Estimates for ideal, clean interfaces

Within ML-predicted r2SCAN+rVV10, TiSe (10-10) on CaGeN2 (001) (remark: this method failed a lab check: work of separation) is found to have a work of separation (WoS) of 1.59 J/m^2.
Within ML-predicted r2SCAN+rVV10, Ti2N (111) on Ta5B6 (010) is found to have a work of separation (WoS) of 5.26 J/m^2.